A fitted model's guesses for materials that may not exist (not calculations):

ML-r2SCAN+rVV10 with HSE06 band edges run on CuZn (110)/sodium oxide (111) finished: n-type barrier height = 2.6 eV
ML-r²SCAN run on intermetallic BaPdAl (space group P4/nmm, tetragonal) finished: shear modulus of elasticity = 9 GPa
ML-r2SCAN, quasi-harmonic to first order run on Hf4C3N (space group I4/mmm, tetragonal) finished: mean linear thermal expansion coefficient at 300 K from r2SCAN = 6 ×10⁻⁶ K⁻¹
ML-r²SCAN run on interface between crystalline ZnAlC2 and a-Al2O3 (remark: a learned potential made the glass; this method failed a lab check) finished: WF_eff = 3.7 eV
ML-r2SCAN+U, with HSE06's ε∞ run on CaMnAl2O6 (calcium manganese aluminum oxide) (space group P2_12_12_1, orthorhombic) finished: ε(0) = 12
ML-HSE06 + SOC run on Al0.125Ga0.875As/In0.4375Al0.375Ga0.1875P on GaAs0.5625P0.4375(001) (remark: this method failed a lab check) finished: conduction band offset of In0.4375Al0.375Ga0.1875P with respect to Al0.125Ga0.875As = -0.1 eV
ML-r2SCAN+rVV10 run on amorphous 43.2Al2O3·26.3In2O3·30.5HfO2 (remark: a learned potential made the glass) finished: density (d) = 5.8 g/cm3
ML-HSE run on Lu4Tl4GaAl7O24 (space group I4_1/a, tetragonal) (remark: without LO-TO splitting) finished: highest phonon wavenumber at q = 0 (without LO–TO splitting) = 810 cm⁻¹